Estimates for ideal, clean interfaces

| crystal | method | remark | interfacial work of separation [J/m^2] |
|---|---|---|---|
| cubic TaIr3(110)/rhombohedral Bi2Te3(0001) junction | ML-r2SCAN+rVV10 | this method failed a lab check: work of separation | 2.24 |
| I4/mcm Mo5Si3(110) on Cmcm CrB(111) | ML-r2SCAN+rVV10 | - | 4.71 |
| hexagonal Zn(0001)/hexagonal Co(0001) junction | ML-r2SCAN+rVV10 | - | 2.86 |
| R-3m CaCN2(01-12) on I-42m Zr3GeO8(001) | ML-r2SCAN+rVV10 | - | 1.08 |
| cubic ScNi2(111)/cubic Al(111) junction | ML-r2SCAN+rVV10 | - | 4.4 |
| orthorhombic HfSi(110)/cubic PrPt2(100) junction | ML-r2SCAN+rVV10 | - | 3.24 |
| Pm-3m CoAl(100) on F-43m ZnSe(110) | ML-r2SCAN+rVV10 | this method failed a lab check: work of separation | 2.62 |
| orthorhombic Ta5B6(010)/orthorhombic AuSn4(110) junction | ML-r2SCAN+rVV10 | - | 2.83 |
| orthorhombic ZrGe2(021)/cubic InP(110) junction | ML-r2SCAN+rVV10 | this method failed a lab check: work of separation | 1.06 |
| Fm-3m YPo(100) on Im-3m Mo(100) | ML-r2SCAN+rVV10 | - | 2.6 |
| Cu3Au(111) on a Sn-terminated CaSnO3(010) substrate | ML-r2SCAN+rVV10 | this method failed a lab check: a work of adhesion's change between two substrates | 1.44 |
| Fd-3m Lu2Sn2O7(110) on F-43m NbFeSb(110) | ML-r2SCAN+rVV10 | - | 1.55 |
| R3m NiS(10-11) on Immm Na2PtO2(011) | ML-r2SCAN+rVV10 | this method failed a lab check: work of separation | 0.72 |
| cubic NiSi2(110)/orthorhombic BaB2Se6(001) junction | ML-r2SCAN+rVV10 | this method failed a lab check: work of separation | 0.37 |
| Y(0001) on a Ti-terminated TiB2(0001) substrate | ML-r2SCAN+rVV10 | this method has passed no lab check, and failed one on pairs that react | 3.17 |
| orthorhombic Cu3Al(021)/hexagonal V2AlC(0001) junction | ML-r2SCAN+rVV10 | - | 4.25 |
| P21/m TiS3(10-1) on F-43m SiC(110) | ML-r2SCAN+rVV10 | - | 1.22 |
| rhombohedral NaInS2(10-11)/rhombohedral TlErS2(0001) junction | ML-r2SCAN+rVV10 | - | 0.43 |
| cubic Nb3Al2C(100)/SiO2(001) [P41212] junction | ML-r2SCAN+rVV10 | this method failed a lab check: work of separation | 2.67 |
| hexagonal Mo2GaC(0001)/tetragonal Ca2ZnN2(110) junction | ML-r2SCAN+rVV10 | this method failed a lab check: work of separation | 3.53 |
| cubic NiMnSb(111)/rhombohedral Bi2Se3(0001) junction | ML-r2SCAN+rVV10 | this method failed a lab check: work of separation | 1.64 |
| W(111) [Im-3m]/rhombohedral RbTmO2(10-14) junction | ML-r2SCAN+rVV10 | this method failed a lab check: work of separation | 1.78 |
| I4/mcm Ta2B(211) on Fm-3m Ag(110) | ML-r2SCAN+rVV10 | - | 2.64 |
| Cmmm Ta5B6(010) on P21/c HfO2(11-1) | ML-r2SCAN+rVV10 | this method failed a lab check: work of separation | 1.85 |
| cubic Li(100)/orthorhombic Ca2GeO4(100) junction | ML-r2SCAN+rVV10 | this method failed a lab check: work of separation | 1.08 |
| hexagonal Os(10-10)/hexagonal ThNi2(10-10) junction | ML-r2SCAN+rVV10 | - | 5.34 |
| Pb(111) on a PbWO4(001) substrate | ML-r2SCAN+rVV10 | this method failed a lab check: a work of adhesion's change between two substrates | 0.47 |
| cubic BaNbO3(100)/tetragonal Ba2Nb5O9(001) junction | ML-r2SCAN+rVV10 | - | 2.87 |
| rhombohedral RbLaO2(10-14)/tetragonal Si3Ge(110) [diamond structure (100)] junction | ML-r2SCAN+rVV10 | - | 1.4 |
| hexagonal MoS2(0001)/tetragonal ZnSnP2(101) junction | ML-r2SCAN+rVV10 | - | 0.2 |
| hexagonal ZnO(10-10)/cubic Rb2S(111) junction | ML-r2SCAN+rVV10 | - | 0.63 |
| cubic CdSe(111)A/hexagonal BN(0001) junction | ML-r2SCAN+rVV10 | - | 0.24 |